ML estimates for real and hypothetical materials (not simulated directly):

With ML-r2SCAN+rVV10 with HSE06 band edges, we obtain for a Nb2GaC(10-10) (P6_3/mmc) contact to BaMg2As2(0001) (P-3m1) (remark: this method failed a lab check) a ΦBn of 0.47 eV.

With ML-r2SCAN+rVV10 with HSE06 band edges, we obtain for a TiSe2(0001) (P-3m1) contact to GeF2(011) (P2_12_12_1) (remark: this method failed a lab check) a ΦBn of 3.43 eV.

With ML-r2SCAN+rVV10 with HSE06 band edges, we obtain for I4/mcm Mo5Si3(110) on Cm AlGa3N4(010) [wurtzite (11-20)] (remark: this method failed a lab check) a ΦBn of 1.34 eV.

With ML-r2SCAN+rVV10 with HSE06 band edges, we obtain for Fm-3m Pd(111) on Fm-3m LiCl(100) (remark: this method failed a lab check) a ΦBn of 4.18 eV.

With ML-r2SCAN+rVV10 with HSE06 band edges, we obtain for an YSe(100) (Fm-3m) contact to HfO2(110) (Pca2_1) (remark: this method failed a lab check) a ΦBn of 1.16 eV.

With ML-r2SCAN+rVV10 with HSE06 band edges, we obtain for a HfB2(10-11) (P6/mmm) contact to Ba3Nb2O8(0001) (R-3m) (remark: this method failed a lab check) a ΦBn of 1.86 eV.

Calculations on a NbN(10-10) (P-6m2) contact to SiO2(01-11) (P3_221) with ML-r2SCAN+rVV10 with HSE06 band edges (remark: this method failed a lab check) yield a ΦBn of 4.17 eV.

Calculations on a Ru(0001) (P6_3/mmc) contact to TlI(010) (Cmcm) with ML-r2SCAN+rVV10 with HSE06 band edges (remark: this method failed a lab check) yield a ΦBn of 0.47 eV.

With ML-r2SCAN+rVV10 with HSE06 band edges, we obtain for a TaO2(100) (P4_2/mnm) contact to Pr2O3(0001) (P-3m1) (remark: this method failed a lab check; 4f levels left out) a ΦBn of 1.26 eV.

With ML-r2SCAN+rVV10 with HSE06 band edges, we obtain for an Ag(110) (Fm-3m) contact to AgCuS(001) (Cmcm) (remark: this method failed a lab check) a ΦBn of 0.84 eV.

Calculations on P21212 Pd7Se4(110) on Pnma GdScO3(100) with ML-r2SCAN+rVV10 with HSE06 band edges (remark: this method failed a lab check; 4f levels left out) yield a ΦBn of 3.52 eV.

Calculations on a TbHg(100) (Pm-3m) contact to MoS2(0001) (P6_3/mmc) with ML-r2SCAN+rVV10 with HSE06 band edges (remark: this method failed a lab check; 4f levels left out) yield a ΦBn of 0.53 eV.

With ML-r2SCAN+rVV10 with HSE06 band edges, we obtain for a ScSb(100) (Fm-3m) contact to LaSeF(10-14) (P6_3/mmc), fit 3 (remark: this method failed a lab check) a ΦBn of 0.39 eV.

Calculations on a HfGe2(010) (Cmcm) contact to Te3SeO8(001) (P-1) with ML-r2SCAN+rVV10 with HSE06 band edges (remark: this method failed a lab check) yield a ΦBn of 1.15 eV.

With ML-r2SCAN+rVV10 with HSE06 band edges, we obtain for an As(0001) (R-3m) contact to BaNiO3(11-20) (P6_3/mmc) (remark: this method failed a lab check) a ΦBn of 0.41 eV.

Calculations on an Ag(100) (Fm-3m) contact to 6H SiC(10-10) with ML-r2SCAN+rVV10 with HSE06 band edges (remark: this method failed a lab check) yield a ΦBn of 1.74 eV.